All values below are estimates from a machine-learned model of what the named method would give, not calculations or measurements. Some random noise has been added.

The value we adopt for the ML-r2SCAN work of separation (relaxed separated slabs minus the joined interface, per unit area, with the impurity on its preferred side) of the Ru(0001)/TaN(10-10) (tungsten carbide structure) boundary decorated with 5.9e14 atoms/cm² of Cl (remark: not checked against measurements) is about 0.1 J/m².
For the Al3Sc(111)/Ti-ended TiB2(0001) (aluminium diboride structure) interface after the addition of 0.62 ML of N (remark: this method has passed no lab check, and failed one on pairs that react), the work of separation expected from ML-r2SCAN+rVV10 is 3.62 J/m2.
For a system consisting of the Mo(110)/polar orthorhombic hafnia-type HfO2(100) interface after the addition of 12.5 atoms/nm² of S (remark: not checked against measurements), the ML-r2SCAN relaxed work of separation (impurity left on the energetically preferred surface) is about 0.2 J/m2.
Checked the ML-r2SCAN work of adhesion (energy per area to part the interface into relaxed surfaces, leaving the impurity where the energy is lower) for SrO(001) (rock salt structure) covered first with Cr at an areal density of 7.6 nm^-2 and then with Au(111) (remark: not checked against measurements) and got about 0.88 J/m2.
The short answer is that the ML-r2SCAN relaxed interfacial work of separation for Tl(0001) on W2C(111) (ζ-Fe2N structure) with 3.4 atoms of Cl per square nanometre between them (remark: not checked against measurements) is about 0.6 J/m².
System: Ir(111) bonded to La2O3(0001) (A-type sesquioxide structure) with F at 0.67 monolayer coverage in between (remark: not checked against measurements); functional: ML-r2SCAN; interfacial work of separation (both surfaces relaxed, impurity retained by the one that binds it more strongly): about 0.9 J/m2.
The ML-r2SCAN prediction for the relaxed adhesion energy (work per area to split the interface, minimized over which surface keeps the impurity) of Re(0001) on ZnO(10-10) (wurtzite structure) with 12.9 atoms of S per square nanometre where the two meet (remark: not checked against measurements) is 0.1 J/m².
